Estimates for ideal, clean interfaces

According to ML-predicted r2SCAN+rVV10, orthorhombic NbB (010) on tetragonal CuAu (001) has an ideal work of separation of 4.3 J m-2. At the ML-predicted r2SCAN+rVV10 level, Mn5Si3-type Y5Si3 (10-10) on hexagonal MoTe2 (0001) (remark: this method failed a lab check: work of separation) shows an ideal work of separation of 1.2 J m-2. According to ML-predicted r2SCAN+rVV10, α-Al (111) on D0a Cu3Al (001) has an ideal work of separation of 2.7 J m-2. According to ML-predicted r2SCAN+rVV10, TiO2 (100) [P42/mnm] on trigonal Se (10-10) has an ideal work of separation of 0.2 J m-2. At the ML-predicted r2SCAN+rVV10 level, Li(110) on ScB2(10−11) (aluminium diboride structure) (remark: this method has passed no lab check, and failed one on pairs that react) shows an ideal work of separation of 1.9 J m-2. According to ML-predicted r2SCAN+rVV10, tetragonal ZrSiS (001) on cubic LuPd (110) has an ideal work of separation of 1.6 J m-2. At the ML-predicted r2SCAN+rVV10 level, orthorhombic ScAlN2 (100) [wurtzite (11-20)] on orthorhombic FeP2 (001) shows an ideal work of separation of 2.7 J m-2. According to ML-predicted r2SCAN+rVV10, tetragonal NbPd3 (101) on tetragonal SrS2 (112) (remark: this method failed a lab check: work of separation) has an ideal work of separation of 2.7 J m-2.